Estimated by a model fitted to DFT

We ran estimated r2SCAN+rVV10 on AlSb (110) on top of Ba2BiSbO6 (10-14) and found that its work of separation is 1.1 J/m².
We ran estimated r2SCAN+rVV10 on NiSb2 (010) on top of Cu2CdSnS4 (001) (remark: this method failed a lab check: work of separation) and found that its work of separation is 0.6 J/m².
When tetragonal YSi2 (001) on top of Zr (0001) is calculated with estimated r2SCAN+rVV10, the work of separation is 3.7 J/m².
We ran estimated r2SCAN+rVV10 on Ta5Si3 (101) on top of MgPdF6 (01-12) (remark: this method failed a lab check: work of separation) and found that its work of separation is 4.5 J/m².
We ran estimated r2SCAN+rVV10 on ferroelectric orthorhombic ZrO2 (100) on top of LiTa3O8 (110) and found that its work of separation is 1 J/m².
We ran estimated r2SCAN+rVV10 on the Pb (111)/B-terminated YB2 (0001) (aluminium diboride structure) interface (remark: this method has passed no lab check, and failed one on pairs that react) and found that its work of separation is 2.3 J/m².
When NbIr3 (100) on top of TaNi3 (010) is calculated with estimated r2SCAN+rVV10, the work of separation is 5.2 J/m².
We ran estimated r2SCAN+rVV10 on Li (100) on top of GaBO3 (10-14) (remark: this method failed a lab check: work of separation) and found that its work of separation is 1.3 J/m².